Estimates, from a fitted model

compound | ML-estimated Debye temperature [kelvins]
Ru2Co | 488
Zn0.67Fe0.33Te | 207
Ba2CuTe0.5W0.5O6 | 351
AlOMn | 571
LaCu4As12 | 313
La0.05Nd0.95Ni4Fe | 326
VSi2Ir2 (space group Cc) | 324
Cu7Sn3 | 290
FSiS2 | 234
PdSeCl | 184
P2GeSe3O3 | 190